# Predictions of a model fitted to DFT for possibly hypothetical materials (not simulated directly)

We ran ML-r²SCAN on RuZr2GeO8 (space group No. 121) and found that its formation enthalpy is -2.53 eV atom⁻¹. When Ag7Pt3 (space group No. 12) is calculated with ML-r²SCAN, the resistivity ρ at 300 K is 3.73 μΩ·cm. We ran ML-HSE06 + SOC on the interface of Ga0.125Al0.875Sb with In0.5625Al0.4375As0.875Sb0.125 grown on InP(110) (remark: this method failed a lab check) and found that its conduction band discontinuity ΔE_c (positive if higher in the second layer) is -0.30 eV. When the Al2O3–largely disordered LuZn interface, with 7 interfacial O atoms per nm² is calculated with ML-r²SCAN (remark: a learned potential made the glass; this method failed a lab check), the effective work function of the metal on the dielectric is 3.46 eV. We ran ML-r²SCAN on Ag and Mg on each other's sites in AgMgAsS3 (space group Cc) (charge: 0) and found that its formation energy of a close antisite pair is 0.37 eV. When LuKCs2As2 (space group No. 72) is calculated with ML-r²SCAN+rVV10, the m_e* is 0.37 m_e. When La4Al3P4Rh9 (space group No. 123) is calculated with ML-r²SCAN, the B_0 is 136 GPa. We ran ML-r²SCAN on the ZrO2–Pd3Tl interface (remark: a learned potential made the glass) and found that its work per unit area to separate the interface without relaxation is 0.68 J/m^2. We ran ML-r²SCAN on Au4SnSb3 (space group Pm-3m) and found that its resistivity ρ at 300 K is 12.4 μΩ·cm. We ran ML-r²SCAN on the TiSb (210) surface (space group No. 198) and found that its work function Φ is 4.31 eV. When Si20.7B18.3O45.1N15.9 glass is calculated with ML-r²SCAN+rVV10 (remark: a learned potential made the glass), the mass per unit volume is 2.17 g/cm3. When ZnO(0001) covered by TiNi2Ga is calculated with ML-r²SCAN, the interface energy is -1.30 J/m^2.